# Estimates from a network trained on simulations for real and hypothetical materials

Calculations on the β-(Al0.625Ga0.375)2O3/β-Al0.5In0.25Ga1.25O3 interface grown on β-Al0.5In0.25Ga1.25O3(−201) with an ML model of a dielectric-dependent hybrid+SOC (remark: this method failed a lab check) yield a VBO (first layer relative to the second layer) of -0.4 eV.

Calculations on I-42d ZnSiAs2(110) on Cmc21 Ge2ON2(110) with ML-r2SCAN+rVV10 with HSE06 band edges yield a VBO (film relative to the substrate) of 2.4 eV.

Calculations on Y2Rh4CuZn3 (P-4m2) with ML-r2SCAN yield an E_f of -0.6 eV atom⁻¹.

Calculations on Zr54Ca31B9Lu6 glass with ML-r2SCAN (remark: a learned potential made the glass) yield a formation energy per atom (E_form) of 0.1 eV atom⁻¹.

With ML-r2SCAN+rVV10, we obtain for amorphous Hf78Lu22 oxynitride with 50% N (remark: a learned potential made the glass) a tensile modulus of 154 GPa.

With ML-r2SCAN, we obtain for an isolated Cu solute atom in Hg (I4/mmm) an enthalpy of dissolution of the solute from its elemental form of 0.7 eV.

With ML-r2SCAN+rVV10 with HSE06 band edges, we obtain for cubic Na (111)/cubic BP (110) (remark: this method failed a lab check) an n-SBH of 1.1 eV.

With ML-r2SCAN+U, we obtain for Tl2CdNiF6 (Fm-3m) an estimated band gap of 4.0 eV.

With ML-r2SCAN, we obtain for the PbZn26S27(100) surface (F-43m) a valence band maximum below the vacuum level of 5.5 eV.

With ML-HSE06, we obtain for a substitutional germanium impurity at the indium site in MgZrIrIn (F-43m) (remark: further charges may be stable) a charge-state transition level (0/1-) referenced to the VBM of 1.0 eV.

With ML-r2SCAN, we obtain for La8Zn6B4Pt3Rh8 (P-3m1) an estimated band gap of 0.0 eV.

With ML-r2SCAN+rVV10, we obtain for the Sr (111)/TaN-terminated Ta2N (10−11) (ε-Fe2N structure) interface (remark: this method failed a lab check) an interface separation energy of 1.7 J/m2.

With ML-HSE06, we obtain for amorphous Sb77Ta23 oxide (remark: a learned potential made the glass) an estimated band gap including tail states of 3.7 eV.

With ML-r2SCAN, we obtain for ScV2In4Ni4Rh (P4/mmm) a plasma energy of 2.5 eV.

Calculations on monoclinic Pd5B2 (201)/tetragonal PrOBr (001) with ML-r2SCAN+rVV10 with HSE06 band edges (remark: this method failed a lab check; 4f levels left out) yield an n-SBH of 1.9 eV.

Calculations on a tetragonal Ba2HfS4 (001)/tetragonal ZnCN2 (110) junction with ML-r2SCAN+rVV10 (remark: this method failed a lab check) yield a work of separation per unit area of 0.6 J/m2.